This document contains no calculations or measurements, only machine-learned estimates of what each named method would give. Some random noise has been added.

The ML-estimated HSE06 result for the association energy (energy released on pairing, with all species neutral) of a pair of adjacent defects in quartz-type GeO2 comprising an extra Cu atom between lattice sites and the Mn-on-Ge substitution is about 4.1 eV.
Using ML-estimated HSE06, we find that the pair binding strength (energy by which the neutral pair lies below its separate neutral constituents) for BeO with an extra O atom between lattice sites sitting right next to a single In atom replacing Be is 5.5 eV.
What does ML-estimated HSE06 give for the pair binding energy (energy of the isolated neutral defects minus that of the neutral pair) of a complex of one N atom in place of a host O atom and the Te-on-O substitution at nearest-neighbour separation in wurtzite BeO? 2.90 eV.
Question: For the Zr interstitial and a vacancy on the Sr sublattice in adjacent positions in the tetragonal SrTiO3 lattice, what is the pair binding energy (energy of the isolated neutral defects minus that of the neutral pair) in ML-estimated HSE06? Answer: about 8.52 eV.
Based on ML-estimated HSE06, the pair binding energy (energy of the isolated neutral defects minus that of the neutral pair) for an extra Zn atom between lattice sites with the Ta-on-Ce substitution as its nearest neighbour in fluorite CeO2 is estimated at 1.63 eV.
